Estimates, from a fitted model

For each compound: ML-estimated enthalpy of formation [eV/atom]; ML-estimated thermal conductivity κ [W/(m K)]
Cs2Cu3SnH12 = -0.04 1.04
Rb2TiBeI6Cl2 = -1.3 0.457
VRhS4 = -0.75 8.9
Nb2O = -1.4 25.0
Cu8SnS6 = -0.31 0.96
TeI3 (P63, hexagonal) = -0.14 0.59
SiH4S2O10 = -1.6 1.77
Sc3InO3F6 = -3.7 3.65
Li3Mn3Pd2O16 = -1.2 4.58
Ta2CdO6 = -2.7 3.71
ZrO3 = -2.9 6.9
Lu0.6Tm0.4Mg = -0.11 23.4
CuNbSe2 = -0.74 2.45
TeBr4 = -0.39 0.54
K4HgF6 = -2.6 1.29
CrO = -1.9 15.2
ZrBF7 = -3.5 3.04
YZr2 = -0.06 13.8
InCo = -0.03 25.4
Na2WCl6 = -1.5 1.38
Sm6Mn23 = -0.11 3.63
Dy2Se2O = -2.8 2.03
HfSn3 = -0.32 26.0
TeTi2Fe3 = -0.38 8.3